Output of a DFT surrogate for known or invented materials

crystal & theory & remark & electron barrier from the first layer into the second [eV] \\
\hline
KTaO3/AgTaO3 on PrScO3(001) & an ML model of a dielectric-dependent hybrid + spin-orbit coupling & this method failed a lab check & 0.13 \\
silver tantalate/Bi0.5Y0.5ScO3 interface (substrate: SrHf0.25Ti0.75O3(001)) & an ML model of a dielectric-dependent hybrid + spin-orbit coupling & this method failed a lab check & 1.25 \\
SrHf0.25Zr0.75O3/potassium tantalate interface (substrate: SrTiO3(001)) & an ML model of a dielectric-dependent hybrid + spin-orbit coupling & this method failed a lab check & -2.03 \\
Pb0.5Ba0.5TiO3/Y0.5La0.5ScO3 interface (substrate: NdScO3(001)) & an ML model of a dielectric-dependent hybrid + spin-orbit coupling & this method failed a lab check & 2.87 \\
potassium niobate/PbGe0.75Hf0.25O3 interface (substrate: NdGaO3(001)) & an ML model of a dielectric-dependent hybrid + spin-orbit coupling & this method failed a lab check & 1.00 \\
barium titanate/LaLu0.25Sc0.75O3 interface (substrate: LaScO3(001)) & an ML model of a dielectric-dependent hybrid + spin-orbit coupling & this method failed a lab check & 2.98 \\
CaTi0.5Sn0.5O3/yttrium scandate interface (substrate: KNbO3(001)) & an ML model of a dielectric-dependent hybrid + spin-orbit coupling & this method failed a lab check & 1.97 \\
yttrium orthoaluminate/lanthanum aluminate interface (substrate: Sr0.5Pb0.5Ti0.75Ge0.25O3(001)) & an ML model of a dielectric-dependent hybrid + spin-orbit coupling & this method failed a lab check & -1.42 \\
Ba0.5Sr0.5Sn0.5Ti0.5O3/CaZr0.5Sn0.5O3 on BiAlO3(001) & an ML model of a dielectric-dependent hybrid + spin-orbit coupling & this method failed a lab check & 1.34 \\
β-Al0.25In0.25Ga1.5O3/β-Ga0.75Al1.25O3 interface (substrate: β-Al0.5Ga1.5O3(001)) & an ML model of a dielectric-dependent hybrid + spin-orbit coupling & this method failed a lab check & 1.15 \\
lanthanum lutetium oxide/Pb0.5Ba0.5ZrO3 interface (substrate: PbZrO3(001)) & an ML model of a dielectric-dependent hybrid + spin-orbit coupling & this method failed a lab check & -2.22 \\
SrTi0.75Hf0.25O3/lead titanate interface (substrate: K0.5Ag0.5NbO3(001)) & an ML model of a dielectric-dependent hybrid + spin-orbit coupling & this method failed a lab check & -0.15 \\